## rhombohedral AlNi<sub>5</sub>PdY<sub>8</sub> (No. 146)
ML-r²SCAN results
average linear thermal expansion coefficient at 300 K: 12 ppm/°C

## tetragonal AsCo<sub>2</sub>Sc<sub>5</sub> (No. 140)
ML-r2SCAN, quasi-harmonic to first order results
mean linear thermal expansion coefficient at 300 K from r2SCAN: 14 ppm/°C

## LiLaBi (P21/m)
ML-r2SCAN, quasi-harmonic to first order results
mean linear thermal expansion coefficient at 300 K from r2SCAN: 16 ppm/°C

## cubic Er<sub>2</sub>OsPd (No. 225)
ML-r2SCAN, quasi-harmonic to first order results
mean linear thermal expansion coefficient at 300 K from r2SCAN: 9 ppm/°C